ZrTi$_{3}$C$_{2}$ in No. 164 was studied in ML-r2SCAN meta-GGA, where its imaginary part of the interband dielectric function at 0.5 eV equals 50.
amorphous Zn74Si15In11 oxide was studied in ML-r2SCAN+rVV10 (remark: a learned potential made the glass), where its average cation CN equals 4.29.
Within ML-r2SCAN meta-GGA, Ta$_{3}$Zn$_{4}$ in No. 139 is found to have an imaginary part of the interband dielectric function at 1 eV of 28.3.
La on the Sr site (LaSr) in Sr$_{4}$P$_{2}$Te in No. 227 was studied in ML-DD-RSH-CAM (remark: further charges may be stable), where its (0/+) CTL below the CBM equals 0.16 eV.